Formula	Method	Remark	Young's modulus [GPa]
glassy 36.1Nb2O5-42.2TiO2-21.8SiO2 (mol%)	ML-r2SCAN+rVV10	a learned potential made the glass	78
glassy 75SiO2-18.1Al2O3-6.9Y2O3 (mol%)	ML-r2SCAN+rVV10	a learned potential made the glass	82
amorphous Si82B13Al5 oxynitride with 39% N	ML-r2SCAN+rVV10	a learned potential made the glass	125
glassy 80GeO2-15SiO2-5TeO2 (mol%)	ML-r2SCAN+rVV10	a learned potential made the glass	45.9